Estimated by a model fitted to DFT

## P6/mmm LaCu2(10-10) on F-43m InAs(111)A
estimated r2SCAN+rVV10 results
remark: this method failed a lab check: work of separation
ideal work of separation (W_sep): 1.96 J/m^2

## Nb3Al2C(100) (P4132) grown on AgScO2(01-12) (R-3m)
estimated r2SCAN+rVV10 results
remark: this method failed a lab check: work of separation
ideal work of separation (W_sep): 2.33 J/m^2

## Fm-3m Ag(100) on P6/mmm LaZn5(0001)
estimated r2SCAN+rVV10 results
ideal work of separation (W_sep): 2.29 J/m^2

## Fm-3m HoS(100) on P63/mmc VP(10-10)
estimated r2SCAN+rVV10 results
ideal work of separation (W_sep): 1.41 J/m^2

## P63/mmc Zr3Al3C5(0001) on Pm-3m Ni3Si(100)
estimated r2SCAN+rVV10 results
ideal work of separation (W_sep): 3.85 J/m^2

## SrNb4O6(001) (P4/mmm) grown on TaN(100) (Fm-3m)
estimated r2SCAN+rVV10 results
ideal work of separation (W_sep): 1.29 J/m^2

## Pmmn RuB2(100) on Fm-3m Co(100)
estimated r2SCAN+rVV10 results
ideal work of separation (W_sep): 4.02 J/m^2

## Mo3Ga(111) (Pm-3n) grown on Co2MnSi(111) (Fm-3m)
estimated r2SCAN+rVV10 results
ideal work of separation (W_sep): 5.47 J/m^2

## NiSi(011) (Pnma) grown on Hf2N2S(0001) (P-3m1)
estimated r2SCAN+rVV10 results
remark: this method failed a lab check: work of separation
ideal work of separation (W_sep): 1.93 J/m^2

## P63/mmc Tc(10-11) on I4/m Zr5Te4(110)
estimated r2SCAN+rVV10 results
ideal work of separation (W_sep): 2.28 J/m^2

## NbP(101) (I41md) grown on Cu(111) (Fm-3m)
estimated r2SCAN+rVV10 results
ideal work of separation (W_sep): 2.96 J/m^2

## Ni2Ge(001) (Pnma) grown on NbC(100) (Fm-3m)
estimated r2SCAN+rVV10 results
ideal work of separation (W_sep): 2.99 J/m^2

## Pm-3m VTc(110) on Fddd SrN6(011)
estimated r2SCAN+rVV10 results
remark: this method failed a lab check: work of separation
ideal work of separation (W_sep): 2.18 J/m^2

## P6422 TaSi2(0001) on Pm-3m NdHg(111)
estimated r2SCAN+rVV10 results
ideal work of separation (W_sep): 2.51 J/m^2

## NbGa3(101) (I4/mmm) grown on K(110) (Im-3m)
estimated r2SCAN+rVV10 results
ideal work of separation (W_sep): 1.1 J/m^2

## Si(110) (Fd-3m) grown on ZnS(100) (F-43m)
estimated r2SCAN+rVV10 results
ideal work of separation (W_sep): 1.42 J/m^2